Machine-learning estimates, not calculations

Formula, Functional, Remark, Ideal work of separation [J/m²]
Pm3̄m SrTiO₃(110) grown on R3̄m NaYS₂(101̄4), ML-estimated r2SCAN+rVV10, -, 0.9
P6₃/mmc CuS(0001) grown on P6₃/mmc Nd(0001), ML-estimated r2SCAN+rVV10, -, 4.42
Fm3̄m ScB₁₂(100) grown on Pnma Cr₃C(011), ML-estimated r2SCAN+rVV10, -, 5.3
P6₃/mmc Ru(101̄0) grown on R3̄m B₆O(011̄2), ML-estimated r2SCAN+rVV10, this method failed a lab check: work of separation, 3.68
R3̄m MoB₂(101̄4) grown on I4/mcm Zr₂Ni(110), ML-estimated r2SCAN+rVV10, -, 4.2
R3̄m LiRhO₂(0001) grown on R3̄m MgB₉N(0001), ML-estimated r2SCAN+rVV10, -, 0.82
P42/mnm RuO2(100) on P2/c YTaO4(001), ML-estimated r2SCAN+rVV10, this method failed a lab check: work of separation, 1.21
Tl(0001)–ZnAl₂O₄(001) interface, ML-estimated r2SCAN+rVV10, this method failed a lab check: a work of adhesion's change between two substrates, 0.47
Pnma PtGe(001) grown on Cmcm NbB(111), ML-estimated r2SCAN+rVV10, -, 3.09
P6₃/mmc Zn(0001) grown on Im3̄m W(100), ML-estimated r2SCAN+rVV10, -, 3.55
Pm3̄n V₃Si(100) grown on P4/mmm CoPt(001), ML-estimated r2SCAN+rVV10, -, 4.67
Pnma IrGe(101) on P63/mmc Co(0001), ML-estimated r2SCAN+rVV10, -, 3.76
P4₂/mnm RuO₂(110) grown on Fm3̄m ZrN(100), ML-estimated r2SCAN+rVV10, -, 3.65
Fm3̄m Pd(110) grown on I4/mmm Bi₂O₂Te(101), ML-estimated r2SCAN+rVV10, this method failed a lab check: work of separation, 1.9
Pm3̄m VRh₃(110) grown on Pm3̄m SrTiO₃(100), ML-estimated r2SCAN+rVV10, this method failed a lab check: work of separation, 2.53
Pm3̄m ScPt(110) grown on R3̄m CaCN₂(011̄2), ML-estimated r2SCAN+rVV10, this method failed a lab check: work of separation, 1.07